| compound | symmetry | method | remark | result |
|---|---|---|---|---|
| NaSbO3–NaTa0.5Sb0.5O3 heterointerface grown on PbTiO3(001) | - | an ML model of a dielectric-dependent hybrid + spin-orbit coupling | this method failed a lab check | conduction band offset of NaTa0.5Sb0.5O3 with respect to NaSbO3 2.03 eV |
| SiGe channel with an amorphous La0.9Ho0.1O1.09N0.27 dielectric | - | ML-r²SCAN with hybrid band edges | a learned potential made the glass; this method failed a lab check; 4f levels left out | ΔE_c (La0.9Ho0.1O1.09N0.27 relative to SiGe) 1.30 eV |
| trigonal GeNiSZr | P31m | ML-r²SCAN | - | shear modulus G 52 GPa |
| tetragonal InGaAs2 (001) [zincblende (100)] covered by tetragonal KN3 (100) | - | ML-r²SCAN+rVV10 | this method failed a lab check | work of separation 0.42 J/m^2 |
| cubic CoSi2 (111)/monoclinic Ba3P14 (011) interface | - | ML-r²SCAN+rVV10 with HSE06 band edges | this method failed a lab check | n-type SBH 0.99 eV |
| amorphous Ge50As25Se25 | - | ML-r²SCAN with HSE06's shift | a learned potential made the glass; this method failed a lab check | estimated optical gap E_opt from Tauc extrapolation 0.54 eV |
| V(110) on RuO2(110) (rutile structure) | - | ML-r²SCAN+rVV10 | this method failed a lab check | work of separation 5.37 J/m^2 |
| orthorhombic zinc hafnium oxide ZnHfO4 | Cmmm | ML-HSE | - | electronic dielectric constant 4.24 |